Output of a DFT surrogate for real and hypothetical materials (not calculations):

Task: estimate the ML-DFT (PBEsol) result for orthorhombic La3IrGe2 (lanthanum iridium germanide) in Pnma.
Answer: rigidity modulus 27.3 GPa

Q: What does ML-r2SCAN meta-GGA give for trigonal Hf-Ag-Au-Zn compound Hf3AgAu2Zn3 in P-3m1?
A: The E_form is -0.32 eV/atom.

Task: estimate the ML-r2SCAN meta-GGA result for tetragonal Li4LuCo4Ge2Pt2 in I4/m.
Answer: intrinsic resistivity at 300 K 30.8 micro-ohm cm

Task: estimate the ML-r2SCAN meta-GGA result for trigonal Zr-Ga-Co-Cu compound ZrGa6Co3Cu3 in P3c1.
Answer: plasma frequency 3.34 eV

Q: What does ML-HSE06 with spin–orbit coupling give for the junction between Ge and ZnS0.5Se0.25Te0.25 on GaAs(001) (remark: this method failed a lab check)?
A: The conduction band lineup (second layer measured from the first layer) is 0.18 eV.

Task: estimate the ML-r2SCAN meta-GGA result for crystalline Nb3YN4 on amorphous Al2O3 with 7 O/nm² between them (remark: a learned potential made the glass).
Answer: work per unit area to separate the interface without relaxation 3.88 J/m^2

Q: What does ML-r2SCAN+rVV10 give for a SnTe(100)/cubic C(100) junction (remark: this method failed a lab check)?
A: The W_sep is 2.12 J/m^2.

Q: What does ML-r2SCAN meta-GGA give for triclinic ordered ZnTe0.2Se0.6S0.2 in P-1?
A: The low-frequency dielectric constant is 9.8.

Task: estimate the ML-r2SCAN+rVV10 result for triclinic Ag2Cl13 (silver chloride) in P-1.
Answer: plasma frequency 1.02 eV

Task: estimate the ML-r2SCAN meta-GGA result for the (110) surface plane of cubic Zr5Mn6Be2NbFe2 in Pm-3m.
Answer: O adsorption energy (r2SCAN) -3.01 eV

Q: What does ML-r2SCAN meta-GGA give for tetragonal Rh6Ni2Zn6Te (rhodium nickel zinc telluride) in P-4m2?
A: The bulk modulus B is 181 GPa.

Q: What does ML-r2SCAN meta-GGA give for trigonal SbRh2 in P-3m1 (remark: without LO-TO splitting)?
A: The highest Γ-point phonon frequency is 213 cm⁻¹.

Task: estimate the ML-r2SCAN+rVV10 result for the Ag(111)/monolayer WSe2 contact.
Answer: energy per unit area to separate the interface into unrelaxed slabs 0.64 J/m^2

Task: estimate the ML-r2SCAN with hybrid band edges result for a-Zr0.8Al0.2O1.38N0.35/GaN (remark: a learned potential made the glass; this method failed a lab check).
Answer: electron injection barrier 1.00 eV

Task: estimate the ML-r2SCAN+U result for the (11-21) surface plane of trigonal Ra3CoNb2O9 (radium cobalt niobium oxide) in P-3m1 (from the bulk band edges).
Answer: E_vac − E_VBM 4.97 eV

Task: estimate the ML-r2SCAN+rVV10 result for amorphous Si57Al43 oxynitride with 55% N (remark: a learned potential made the glass).
Answer: formation energy E_f -1.96 eV/atom

Q: What does ML-r2SCAN+rVV10 give for the (010) surface of BaTiMoO6 in Pmc21?
A: The E_vac − E_VBM is 6.41 eV.

Task: estimate the ML-r2SCAN meta-GGA result for orthorhombic Hf3Zr21Fe4Si7P in Cccm.
Answer: rigidity modulus 67 GPa

Task: estimate the ML-r2SCAN+rVV10 result for a-In0.55Zr0.23Hf0.22O0.69N0.69 (remark: a learned potential made the glass).
Answer: formation energy E_f -1.82 eV/atom

Q: What does ML-r2SCAN meta-GGA give for ZrPd3 on top of O-terminated diamond(111)?
A: The interface energy is -3.43 J/m^2.

Task: estimate the ML-HSE06 with spin–orbit coupling result for the junction between HgCdTe (Hg fraction 0.125) and CdTe on CdTe(110) (remark: this method failed a lab check).
Answer: conduction band lineup (second layer measured from the first layer) 0.17 eV

Task: estimate the ML-r2SCAN+rVV10 result for a Pt(100)/Zr3Te(110) junction (remark: this method failed a lab check).
Answer: W_sep 6.07 J/m^2

Q: What does ML-r2SCAN+rVV10 give for trigonal Nb2NiTe4 (niobium nickel telluride) in P-3m1?
A: The bulk modulus B is 47.6 GPa.

Task: estimate the ML-HSE06 with spin–orbit coupling result for the junction between InGaAs (In fraction 0.875) and MgSeTe (Te fraction 0.0625) on In0.3125Al0.6875Sb(001) (remark: this method failed a lab check).
Answer: conduction band lineup (second layer measured from the first layer) 1.42 eV